Machine-learning estimates for known or invented materials (not simulated directly):

We ran ML-r2SCAN meta-GGA on Zn at infinite dilution in cubic W [Pm$\bar{3}$n] and found that its E$_{sol}$ relative to the pure solute element is 0.99 eV. We ran ML-r2SCAN meta-GGA on Mn at infinite dilution in cubic Nb [Im$\bar{3}$m] and found that its E$_{sol}$ relative to the pure solute element is 0.19 eV.